Approximate values: calculated results with some random noise added.

In the approximate DFT-HSE06 description of a Cl–C defect pair (ClO–CO) in m-zirconium(IV) oxide (remark: a level of C_O–Cl_O may be missing), the metastable acceptor ionization energy (1−/0) is 2.9 eV.
The entry for Al in place of Ga or In at the interface of In0.25Ga0.75As on GaAs(001) (1.56×10¹⁴ per cm²) records the approximate DFT-r2SCAN E_rel (Ga site, In0.25Ga0.75As atomic layer 2, main interface site = 0) as -0.01 eV.
In approximate DFT-r2SCAN, the association energy for (Sn_In-Zn_In)× formed from Sn_In• + Zn_In′ (energy cost of separating the pair) associated with a Zn–Sn defect pair (ZnIn–SnIn) in bixbyite diindium trioxide is about 0.43 eV.
Within the approximate DFT-r2SCAN approximation, the electron barrier from Si0.75Ge0.25 into Si for the interface of Si on Si0.75Ge0.25(001) (remark: the alloy is an ordered stand-in) takes the value about -0.11 eV.
Approximate DFT-r2SCAN puts the (2−/0) thermodynamic transition level above the valence band edge for an O–Si defect pair (O_i–Si_Hf) in monoclinic ordered Hf0.5Zr0.5O2 (Pc, #7, alloy in an ordered configuration) at 1.59 eV.
The entry for a F–La defect pair (F_i–La_Hf) in monoclinic hafnium(IV) oxide (P21/c, #14) (remark: the host may rearrange around La_Hf–F_i(0)) records the approximate DFT-HSE06 (2−/0) thermodynamic transition level above the valence band edge as about 2.4 eV.
Within the approximate r2SCAN+rVV10 with HSE06 band edges approximation, the electron barrier from In2Se3-tet into Bi2Te2S for a Bi2Te2S/In2Se3-tet van der Waals heterostructure takes the value about -1.16 eV.
The entry for Al on Ge's site next to a vacancy of O in α-quartz GeO2 (P3121) records the approximate DFT-r2SCAN acceptor ionization energy (1−/0) as about 2.7 eV.
For PdS(001) (P42/m) with a LaOCl(001) (P4/nmm) overlayer, we find the approximate r2SCAN+rVV10 with HSE06 band edges electron barrier from PdS into LaOCl to be about 2.4 eV.
The approximate DFT-HSE06 functional places the association energy for neutral defects (energy cost of separating the pair) for a Ti–B defect pair (TiHf–BSi) in tetragonal HfSiO4 (hafnium(IV) silicate) (I41/amd, #141) at about 0.24 eV.
We consider Mg3P2(100) (Ia-3) with an InGaO3(11-20) (P63/mmc) overlayer, for which the approximate r2SCAN+rVV10 with HSE06 band edges hole barrier from InGaO3 into Mg3P2 is about -2.50 eV.
